Predictions of a model fitted to DFT for materials that may not exist:

Calculations on the interface between Pt(001) and MgB2(10−11) (aluminium diboride type) with ML-r2SCAN+rVV10 (remark: this method failed a lab check) yield a contact angle θ of 31 °.
Calculations on the interface between CuAu(101) and Ta-terminated TaN(10−11) (tungsten carbide structure) with ML-r2SCAN+rVV10 (remark: this method failed a lab check) yield a contact angle θ of 0 °.